| crystal | space group | theory | K0 [GPa] |
|---|---|---|---|
| ZrSc5Ni4Ge2AsC5 | #8 | ML-DFT-r2SCAN | 148 |
| YTlInP3S10 | #2 | ML-r2SCAN+rVV10 | 23.8 |
| Tl2MnU2Se6 | #31 | ML-r2SCAN+rVV10 | 38.9 |
| Ca3Cd(Ge2)4 | P2 | ML-DFT-r2SCAN | 54 |
| KY3B24 | #229 | ML-DFT-r2SCAN | 175 |
| CsLiPuSi3Sb6S18 | #2 | ML-r2SCAN+rVV10 | 20.8 |
| Nd4GeTe3Ir20 | #1 | ML-DFT-r2SCAN | 194 |
| Zr2MgCuSi3Ge2 | #38 | ML-DFT-r2SCAN | 113 |
| YOsRu | Imma | ML-DFT-r2SCAN | 199 |
| BaScIn2Pt | I4mm | ML-DFT-r2SCAN | 58 |
| RbBaBr3 | Cmcm | ML-DFT-r2SCAN | 16.6 |
| Sc8Al3GaP4 | #63 | ML-DFT-r2SCAN | 88 |
| TiFe6Hf6 | Immm | ML-DFT-r2SCAN | 139 |
| Y2Co2GeC | #163 | ML-DFT-r2SCAN | 115 |
| Ca5PdIn4 | P4/mmm | ML-DFT-r2SCAN | 40.0 |
| Zn2Be8SeTe9 | #6 | ML-r2SCAN+rVV10 | 61 |
| FeMgHB2O6 | #15 | ML-r2SCAN+U | 162 |
| K5Rb5Na5Li5O24 | C2/m | ML-r2SCAN+U | 38.9 |
| Sc2Zr3Ru2 | #12 | ML-DFT-r2SCAN | 107 |
| SrLa2Se4 | #10 | ML-r2SCAN+rVV10 | 41.1 |
| La11Mg4Hf5As20 | #87 | ML-DFT-r2SCAN | 76 |
| CoRh2S4 | Fd-3m | ML-DFT-r2SCAN | 110 |
| Ba4Cu4Te3Se7 | #5 | ML-r2SCAN+rVV10 | 41.4 |
| ZrTaMnCo | P4mm | ML-DFT-r2SCAN | 184 |